TaRu on an InP(001) substrate by ML-r2SCAN -> interfacial energy 0.24 J m-2
potassium hexachloroniobate(V) (KNbCl6) (space group F-43m, #216) by ML-r²SCAN and r²SCAN+rVV10 -> static k value 7.5
Cu(111)/Bi4Si3O12(100) contact by ML-r²SCAN+rVV10 with HSE06 band edges (remark: this method failed a lab check) -> n-type Schottky barrier height 2.16 eV
C12Ag22N10O8 (space group P-1, #2) by ML-r²SCAN+rVV10 -> formation energy -0.03 eV per atom